This document contains no calculations or measurements, only machine-learned estimates of what each named method would give. Some random noise has been added.

Evaluating the relaxed film-substrate work of separation for an overlayer of Nb(110) on Ru-ended RuSi(111) (caesium chloride structure) with F at a dose of 1.0e15 cm^-2 at the buried interface (remark: this method has passed no lab check, and failed one on pairs that react) with surrogate r2SCAN+rVV10 gives 0.7 J/m².
Note that the surrogate r2SCAN relaxed separation work (lower of the values for leaving the impurity on the film or on the substrate) for a film of Pt(001) on Sr-ended orthorhombic perovskite-type SrHfO3(101) with 6.0 atoms/nm² of B at the interface (remark: not checked against measurements) is about 2.3 J/m².
Density functional theory with surrogate r2SCAN+rVV10 puts the work of separation (relaxed, with the impurity staying on whichever surface gives the lower energy) for Hf-ended SrHfO3(010) (orthorhombic perovskite structure) coated with Fe(110), with 0.54 ML of Cl at the boundary (remark: this method failed a lab check: a work of adhesion's change between two substrates) at 0.5 J/m².
The surrogate r2SCAN prediction for the relaxed separation energy per unit area of Sb(0001) on anti-CdI2-type Ta2C(01-11) with a sheet density of 4.1e14 N atoms per cm² between them (remark: not checked against measurements) is 0.37 J/m².
For an interface holding 8.3e14 atoms/cm² of B between Au(001) and CaWO4(001) (scheelite structure) (remark: not checked against measurements), the impurity-modified work of separation expected from surrogate r2SCAN is 0.4 J/m².
Evaluating the work of separation for the Pd(001)/C-ended tungsten carbide-type WC(0001) boundary decorated with Ti at an areal density of 12.5 nm^-2 (remark: not checked against measurements) with surrogate r2SCAN gives about 5.54 J/m2.
Density functional theory with surrogate r2SCAN puts the separation energy per unit area (after relaxation, impurity kept on the side that minimizes the energy) for a layer of Ba(110) on a substrate of rock salt-type MgO(001) with N at a coverage of 1/3 ML sandwiched between them (remark: not checked against measurements) at 0.3 J/m2.
Surrogate r2SCAN+rVV10 film-substrate work of separation (including relaxation, with the impurity remaining on the surface where it is more stable) for a film of Pd(111) on TiN(110) (rock salt structure) with Cl at 1/3 monolayer coverage at the interface (remark: this method has passed no lab check, and failed one on pairs that react): 0.4 J/m².
Entry for rock salt-type VN(110) covered first with 11.3 Zr atoms per square nanometre and then with Au(001) (remark: not checked against measurements): surrogate r2SCAN work of separation = 3.5 J/m2.
As for the Sn(100)/B-ended HfB2(0001) (aluminium diboride structure) stack with an amount of F equivalent to 1.10 ML between the layers (remark: not checked against measurements), the relaxed adhesion energy (work per area to split the interface, minimized over which surface keeps the impurity) with surrogate r2SCAN comes out at 0.52 J/m².
Question: For a layer of TiAl(101) on a substrate of delafossite-type PtCoO2(01-12) with 4.3e14 S atoms per square centimetre sandwiched between them (remark: this method has passed no lab check, and failed one on pairs that react), what is the relaxed separation work in surrogate r2SCAN+rVV10? Answer: about 1.6 J/m².
Here the impurity-modified work of separation for Re(0001) on monoclinic tungsten trioxide-type WO3(010) with 1.4e15 atoms/cm² of B where the two meet (remark: not checked against measurements) is given by surrogate r2SCAN as 0.5 J/m².
We report the surrogate r2SCAN+rVV10 relaxed separation work (lower of the values for leaving the impurity on the film or on the substrate) for a layer of Ag(001) on a substrate of Si-ended V3Si(111) (A15 structure) with C at 3.5 atoms per nm² sandwiched between them (remark: this method has passed no lab check, and failed one on pairs that react) as 2.0 J/m².
For the work of separation of SrF2(111) (fluorite structure) coated with Sb(0001), with 10.8 Cl atoms per square nanometre at the boundary (remark: this method failed a lab check: a work of adhesion's change between two substrates), surrogate r2SCAN+rVV10 yields 0.0 J/m².
The surrogate r2SCAN+rVV10 number for the relaxed separation energy per unit area of Ag(111) on rutile-type TiO2(110) with 2.6 H atoms per square nanometre where the two meet (remark: this method failed a lab check: a work of adhesion's change between two substrates) is about 0.9 J/m².
